Please note that all values here are machine-learned estimates of the indicated method's results, not actual calculations or measurements. Some random noise has been added.

If ML-HSE06 is used for the 1NN complex of Nb occupying one Ge site with one Au atom in place of a host Si atom in SiGe, ordered as zinc blende (the real alloy is random), the resulting binding energy (neutral pair relative to its separate neutral parts, positive if bound) is about 1.18 eV.
Estimated pair binding energy for interstitial Pt adjacent to one C atom in an interstitial position in ZnO (P63mc) (remark: all defects neutral) (ML-HSE06): 2.8 eV.
The ML-HSE06 prediction for the defect-pair binding energy (all species neutral, positive for attraction) of the nearest-neighbour pair of an interstitial Mo atom and the Ni_Ce substitutional defect in CeO2 is 3.22 eV.
What does ML-HSE06 give for the pair binding energy (neutral charge states, negative if unbound) of MgO with the C interstitial sitting right next to one P atom in place of a host Mg atom? 5.3 eV.
We consider the Cr_i defect at the boundary between Ge(111) and a film of Pt3Si (remark: an idealized interface), for which the ML-r2SCAN minimum segregation energy (interface minus semiconductor interior, at the most favourable site) is about -2.09 eV.
For reference, the ML-HSE06 defect-pair binding energy for the first-neighbour pair formed by a single As atom replacing O and the Sc_i defect in SnO2 (P42/mnm) (remark: all defects neutral) is 1.9 eV.
According to ML-HSE06, the complex binding energy (sum of the two neutral formation energies minus that of the neutral pair) for the N_S substitutional defect directly beside Se on the S sublattice in monolayer WS2 equals 0.6 eV.
Within ML-HSE06, the pair binding energy for the nearest-neighbour configuration of Hf at an interstitial site and a single Re atom replacing Be in wurtzite BeO (remark: all defects neutral) comes to 1.4 eV.
ML-HSE06 | a single Zn interstitial and the Pt_i defect in adjacent positions in the SiGe, ordered as zinc blende (the real alloy is random) lattice | pair binding strength (energy by which the neutral pair lies below its separate neutral constituents) | 1.2 eV
The table lists the ML-r2SCAN interface segregation energy for a single Co interstitial at the interface between BaGe and Si(111) (remark: an idealized interface) as -1.8 eV.
